Ca3Zr4ZnIrN6 (Cmmm) / ML-r2SCAN / energy of formation -1.46 eV/atom